Neither calculated nor measured, every value below is a machine-learned model's estimate of what the named method would find. Some random noise has been added.

Here the E_bind for neutral defects (positive means attraction) for a complex of a substitutional Ga impurity at the Ge site and C in an interstitial position in zincblende SiGe (long-range-ordered alloy) is given by estimated HSE06 as 1.2 eV.
Checked the estimated r2SCAN solute segregation energy (energy with the dopant at its preferred interface site less that with it in the semiconductor) for a single Ta interstitial at the Si(001) face beneath a layer of Li (remark: an idealized interface) and got about -0.75 eV.
We consider the Mn_i defect in the interfacial region of RhGe (MnP type)/Ge(001) (remark: an idealized interface), for which the estimated r2SCAN best-site segregation energy (interface minus semiconductor interior) is about -2.7 eV.
Using estimated HSE06, we find that the E_b (neutral pair from neutral constituents, positive if bound) for substitutional Br next to substitutional Zn in elemental silicon-I is about 2.4 eV.
The estimated r2SCAN data give the relaxed work of separation (cost per unit area of detaching the film, with the impurity on the more favourable face) for a film of Ru(0001) on MoO3(100) with C at an areal density of 5.2 nm^-2 at the interface (remark: not checked against measurements) as 0.40 J/m^2.
For a system consisting of a Cl–Ta defect pair (Clᵢ–Taᵢ) in 2H-tungsten diselenide, the estimated HSE06 complex binding energy for neutral pair from neutral constituents (positive if bound) is 2.3 eV.
For the association energy for neutral pair from neutral constituents (positive = bound) for Be on Al's site next to Pt on Al's site in α-Al2O3 (R-3c), the estimated HSE06 value is 1.68 eV.
For a complex of Zr at an interstitial site and N at an interstitial site (Zr$_{\mathrm{i}}$–N$_{\mathrm{i}}$) in Si, the binding energy (positive if they attract) (between neutral defects) at the estimated HSE06 level of theory is 2.39 eV.
[estimated r2SCAN] The best-site segregation energy for one Au atom in an interstitial position in the interfacial region of a-Si0.9Ge0.1O2/Si(001) (remark: an idealized interface; a learned potential made the glass) is -1.51 eV.
We report the estimated HSE06 binding energy (positive if they attract) (between neutral defects) for Sr on Be's site next to interstitial Co in wurtzite BeO (P63mc) as 0.22 eV.
Within the estimated r2SCAN approximation, the interfacial work of separation for bixbyite-type In2O3(110) covered first with a sheet density of 7.6e14 S atoms per cm² and then with AgMg(110) (remark: not checked against measurements) takes the value 1.9 J/m^2.
This section concerns the O_i defect at the junction of PdGe and Si(111) (remark: an idealized interface), whose segregation energy (negative when the best interface site is more stable than a site inside the semiconductor) in estimated r2SCAN is -0.3 eV.
Using estimated r2SCAN, we find that the segregation energy for an interstitial F atom sitting between the Ti2AlC (MAX phase) film and the SiGe(001) surface (remark: an idealized interface) is -1.44 eV.
At the estimated HSE06 level, the pair binding energy for neutral defects (energy cost of separating the pair) for the Mn<sub>Si</sub>–Cl<sub>i</sub> complex in elemental silicon-I is 0.7 eV.
Q: What is the estimated HSE06 association energy for neutral defects (positive means attraction) for the C_O–Sn_Sr complex in tetragonal strontium titanium oxide? A: 2.9 eV.
